Machine-learning estimates, not calculations

{"compound": "interface between gallium(010) and ilmenite-type magnesium titanate (0001)", "method": "surrogate r²SCAN+rVV10", "remark": "this method failed a lab check: a work of adhesion's change between two substrates", "work of separation [J/m^2]": 0.69}
{"compound": "interface between niobium(110) and Al-terminated 211 MAX-type Nb₂AlC(0001)", "method": "surrogate r²SCAN+rVV10", "remark": "this method has passed no lab check, and failed one on pairs that react", "work of separation [J/m^2]": 4.08}